# Predictions of a model fitted to DFT for materials that may not exist

ML-HSE06 + spin-orbit coupling gives the In₀.₃₁₂₅Al₀.₆₈₇₅As₀.₃₁₂₅Sb₀.₆₈₇₅/In₀.₅Al₀.₅As₀.₄₃₇₅Sb₀.₅₆₂₅ heterojunction grown on In₀.₂₅Al₀.₇₅Sb(001) (remark: this method failed a lab check) an electron barrier from the first layer into the second of -0.29 eV.
ML-HSE06 + spin-orbit coupling predicts that the AlSb₀.₂₅As₀.₇₅/In₀.₃₁₂₅Al₀.₄₃₇₅Ga₀.₂₅As₀.₆₂₅P₀.₃₇₅ heterojunction grown on GaAs(001) (remark: this method failed a lab check) has an electron barrier from the first layer into the second of 0.22 eV.
ML-HSE06 + spin-orbit coupling predicts that the In₀.₁₈₇₅Al₀.₁₂₅Ga₀.₆₈₇₅P/Al₀.₂₅Ga₀.₇₅As₀.₂₅P₀.₇₅ heterojunction grown on GaAs(001) (remark: this method failed a lab check) has an electron barrier from the first layer into the second of -0.07 eV.
ML-HSE06 + spin-orbit coupling predicts that the Al₀.₂₅Ga₀.₇₅As₀.₂₅P₀.₇₅/Al₀.₆₂₅Ga₀.₃₇₅As₀.₆₈₇₅P₀.₃₁₂₅ heterojunction grown on GaAs(001) (remark: this method failed a lab check) has an electron barrier from the first layer into the second of 0.06 eV.
ML-HSE06 + spin-orbit coupling predicts that the AlP/Ge heterojunction grown on In₀.₁₈₇₅Al₀.₈₁₂₅P(001) (remark: this method failed a lab check) has an electron barrier from the first layer into the second of 0.44 eV.
ML-HSE06 + spin-orbit coupling gives the AlAs/Ga₀.₁₈₇₅In₀.₈₁₂₅As heterojunction grown on GaAs(110) (remark: this method failed a lab check) an electron barrier from the first layer into the second of -0.60 eV.
ML-HSE06 + spin-orbit coupling predicts that Si0.03125Ge0.96875/Si0.25Ge0.75 on Si0.75Ge0.25(001) (remark: this method failed a lab check) has an electron barrier from the first layer into the second of -0.10 eV.
ML-HSE06 + spin-orbit coupling predicts that the In₀.₁₈₇₅Al₀.₅Ga₀.₃₁₂₅P/Ga₀.₂₅Al₀.₇₅P heterojunction grown on AlAs₀.₅P₀.₅(001) (remark: this method failed a lab check) has an electron barrier from the first layer into the second of -0.21 eV.
ML-HSE06 + spin-orbit coupling predicts that In0.875Al0.125As0.6875P0.3125/AlAs0.375Sb0.625 on Zn0.25Cd0.75Se(001) (remark: this method failed a lab check) has an electron barrier from the first layer into the second of 0.85 eV.
ML-HSE06 + spin-orbit coupling gives the In₀.₉₃₇₅Al₀.₀₆₂₅As₀.₈₇₅Sb₀.₁₂₅/In₀.₂₅Al₀.₅₆₂₅Ga₀.₁₈₇₅As heterojunction grown on GaSb(001) (remark: this method failed a lab check) an electron barrier from the first layer into the second of 0.61 eV.
ML-HSE06 + spin-orbit coupling gives the Al₀.₉₃₇₅In₀.₀₆₂₅N/In₀.₁₂₅Al₀.₁₈₇₅Ga₀.₆₈₇₅N heterojunction grown on AlN(0001) (remark: this method failed a lab check) an electron barrier from the first layer into the second of -1.18 eV.
ML-HSE06 + spin-orbit coupling predicts that the Si₀.₈₇₅Ge₀.₀₆₂₅Sn₀.₀₆₂₅/Ge₀.₂₈₁₂₅Si₀.₇₁₈₇₅ heterojunction grown on Zn₀.₃₇₅Mg₀.₆₂₅Se(001) (remark: this method failed a lab check) has an electron barrier from the first layer into the second of 0.03 eV.